Surrogate-model predictions for real and hypothetical materials:

crystal & space group & case & theory & remark & result \\
\hline
CH glass (atomic ratio C:H = 67:33, 1.506 g/cm3) & - & - & ML-r²SCAN+rVV10 & a learned potential made the glass & E-modulus 69 GPa \\
rhombohedral Sr$_{3}$As$_{2}$O$_{8}$ & R$\bar{3}$m & - & ML-r2SCAN & - & high-frequency dielectric constant 3.18 \\
Pt$_{3}$Sn (111)/hafnium carbide (001) interface & - & - & ML-r²SCAN+rVV10 & this method failed a lab check & ideal work of separation 2.66 J/m2 \\
orthorhombic iron platinum silicide (FePt$_{3}$Si$_{2}$) & Pmn2$_{1}$ & (1 0 0) surface plane & ML-r2SCAN & - & E$_{vac}$ − E$_{F}$ 4.84 eV \\